Crystal & Symmetry & Case & Theory & Remark & Result \\
\hline
Zn$_8$Ni$_4$Mg & No. 139 & - & ML-r²SCAN & - & ε″ (interband, 0.75 eV) 30 \\
C14H10N2O2 & P-1 & - & ML-r2SCAN shifted to the HSE06 gap+SOC & - & index of refraction for c-polarized light (589 nm) 1.9 \\
Li3MoN3 & Cc & - & ML-r²SCAN & - & ν 0.24 \\
Zn$_3$At$_8$H$_{18}$Cl$_4$ & No. 167 & 300 K & ML-r²SCAN & - & phonon thermal conductivity (κ$_{ph}$) 0.6 W m-1 K-1 \\
GaCoGe$_2$ & No. 156 & - & ML-r²SCAN & - & speed of longitudinal sound waves 4.9 km/s \\
Sc$_5$AgS$_8$ & No. 216 & - & ML-r2SCAN+rVV10 & - & rate of change of the band gap with pressure -23 meV/GPa \\
Zr$_2$RbAs$_6$ & No. 71 & - & ML-r2SCAN+rVV10 & - & bandgap calculated with spin–orbit coupling (SOC) 0.0 eV \\
La6Pd2Ga & Immm & - & ML-r²SCAN & - & ε″ (interband, 3 eV) 9 \\
PtLa$_4$PB$_2$ & No. 10 & - & ML-r2SCAN+rVV10 & - & ρλ product along the best axis 21 ×10⁻¹⁶ Ω m² \\
In$_2$Nb$_4$NP & No. 120 & - & ML-r²SCAN & - & transverse elastic wave velocity v$_t$ 3.0 km/s \\
RhPdGa$_6$Be$_7$Sc$_7$ & No. 12 & - & ML-r²SCAN & - & ε″ (interband, 1.5 eV) 25 \\
BaErAgS3 & Cmcm & - & ML-r²SCAN & - & electron effective mass along c 1.1 m_e \\
RbFe2O3 & Pnna & - & ML-r2SCAN+U & - & maximum local magnetic moment 3.7 Bohr magnetons \\
S13H9BrF5N & Pc & - & ML-r2SCAN+rVV10 shifted to the HSE06 gap & - & Abbe's number 17 \\
Mn$_2$Ni$_3$SnO$_8$ & No. 99 & - & ML-r2SCAN+U and HSE06 & - & vibrational frequency with the highest IR intensity 471 cm⁻¹ \\
ZnNb$_2$Mg$_2$SrO$_9$ & No. 8 & 300 K & ML-r2SCAN+U & - & volumetric specific heat at constant volume 2.7 MJ/(m³ K) \\
Ti$_6$CoTa$_2$ & No. 69 & - & ML-r²SCAN & - & formation energy with SOC -0.1 eV/atom \\
AuPd$_2$La & No. 123 & - & ML-r²SCAN & - & volume-specific absorption cross-section σ$_{abs}$/V of a small sphere in H₂O (400–700 nm) 15 μm²/μm³ \\
Tl$_2$Pt$_2$Ra$_5$O$_5$ & No. 139 & - & ML-r²SCAN & - & V/N 24 Å³ per atom \\
CoMnSrO$_4$ & No. 107 & - & ML-r2SCAN+U & - & energy separation between the two highest valence bands 0.07 eV \\
RbScVBr6 & P-31c & - & ML-HSE & - & electronic polarizability α$_e$ 28 Å³ per formula unit \\
ordered CdZr$_{0.5}$Ti$_{0.5}$O$_{3}$ & P4mm, tetragonal & - & ML-r²SCAN & - & estimated slope of the minimum direct gap vs. ln(V/V$_0$) -3.6 eV \\
CuSn2O5 & C2/c & at 300 K & ML-r²SCAN & - & median group velocity of heat-carrying phonons 3.0 km/s \\
Ga$_4$AgRh$_3$Ni$_2$ & No. 115 & - & ML-r²SCAN & - & ε″ (interband, 0.5 eV) 60 \\
SrZnAl2S5 & C2/m & at 300 K & ML-r2SCAN+rVV10 & - & κ$_{lat}$ (c axis) 1.1 W m-1 K-1 \\
Eu6VIr11Rh2 & P-4m2 & - & ML-r²SCAN & - & reflectivity for light of wavelength 650 nm 64 % \\
Cr$_2$RbCs$_3$O$_8$ & No. 164 & - & ML-r2SCAN+SOC & - & conduction-band spin-splitting constant α 0.000 eV Å \\
Cu2CdSnTe4 & I-42m & - & ML-r2SCAN+rVV10 and r2SCAN & - & largest thickness-shear coupling k² 0 % \\
ordered Zr$_{3}$In$_{0.5}$Ga$_{0.5}$ & Fm$\bar{3}$m, cubic & - & ML-r²SCAN & - & net spin moment 0.00 Bohr magnetons per atom \\
Ni$_3$NbSe$_5$ & No. 131 & - & ML-r2SCAN+rVV10 & - & total DOS at the Fermi energy calculated with SOC 0.44 per eV per atom \\
AgMg(110) in contact with Mg-terminated KMgF$_3$(001) (cubic perovskite type) & - & - & ML-r2SCAN+rVV10 & this method failed a lab check & work of adhesion (limited to the metal's work of cohesion) 0.5 J/m² \\
PtIn$_2$Zr$_4$C$_4$ & No. 194 & - & ML-r²SCAN & - & V/N 16 Å³ per atom \\